Estimates for ideal, clean interfaces

| Formula | Theory | Remark | Work per unit area to separate the interface into two free surfaces [J/m2] |
|---|---|---|---|
| Y₂C(10-14) [R-3m] on PdCoO₂(0001) [R-3m] | ML-predicted r2SCAN+rVV10 | - | 4.8 |
| Fd-3m Ge(111) on Pm-3m Mg3NF3(100) | ML-predicted r2SCAN+rVV10 | - | 0.8 |
| Pm-3n Nb3Sn(100) on P6/mmm ZrB2(0001) | ML-predicted r2SCAN+rVV10 | - | 4.8 |
| HfGe₂(001) [Cmcm] on ScS(100) [Fm-3m] | ML-predicted r2SCAN+rVV10 | - | 1.4 |
| Pnnm NiSb2(110) on P-6m2 WC(10-11) | ML-predicted r2SCAN+rVV10 | - | 3.1 |
| Fm-3m LaSb(100) on Pnma BaSi2O5(100) | ML-predicted r2SCAN+rVV10 | this method failed a lab check: work of separation | 0.5 |
| Pd₁₆S₇(110) [I-43m] on Nb₃Si₂(111) [P4/mbm] | ML-predicted r2SCAN+rVV10 | - | 3.8 |
| MgPd(110) [Pm-3m] on MnIr(112) [P4/mmm] | ML-predicted r2SCAN+rVV10 | - | 3.2 |
| Ta(100) [Im-3m] on Sr₃BiN(100) [Pm-3m] | ML-predicted r2SCAN+rVV10 | this method failed a lab check: work of separation | 1.5 |
| Fm-3m ZrN(100) on Pm-3m TiTc(100) | ML-predicted r2SCAN+rVV10 | - | 5.8 |
| ZrTe₂(0001) [P-3m1] on SnSe₂(0001) [P-3m1] | ML-predicted r2SCAN+rVV10 | this method failed a lab check: work of separation | 0.3 |
| Au(110) [Fm-3m] on ScGe₂(021) [Cmcm] | ML-predicted r2SCAN+rVV10 | - | 2.3 |